Estimated by a model fitted to DFT

formula  functional  work of interfacial separation [J m⁻²]
cubic SrTl(111)/cubic LaPt2(111) junction  ML-estimated r²SCAN+rVV10  2.2
Pm-3m TbHg(100) on Pm-3m TbMg(100)  ML-estimated r²SCAN+rVV10  3.1